{"formula": "Al0.1875Ga0.8125As0.75P0.25–Al0.3125Ga0.6875As0.8125Sb0.1875 heterointerface, pseudomorphic on InAs(001)", "xc": "ML-HSE06 with spin–orbit coupling", "remark": "this method failed a lab check", "VBO (Al0.1875Ga0.8125As0.75P0.25 relative to Al0.3125Ga0.6875As0.8125Sb0.1875) [eV]": -0.06}
{"formula": "amorphous Y58Si26B16 oxynitride with 32% N", "xc": "ML-r²SCAN+rVV10", "remark": "a learned potential made the glass", "density [g/cm³]": 4.30}